Neural-network predictions:

With ML-r2SCAN+rVV10 shifted to the HSE06 gap, we obtain for C2H20CdN6O12Se2 (space group P-1) a refractive index n (λ → ∞) of 1.62.